Crystal & Space group & Method & Result \\
\hline
K$_2$ZnBr$_4$ (dipotassium tetrabromozincate) & I$\bar{4}$2m & ML-r2SCAN+rVV10 shifted to the HSE06 gap & limiting efficiency of a 0.5-micrometre-thick solar cell based on the direct absorption spectrum 0 % \\
Mn$_2$FeGeSe$_4$ & I$\bar{4}$2m & ML-r2SCAN and PBEsol+U & total IR intensity 1445 km/mol \\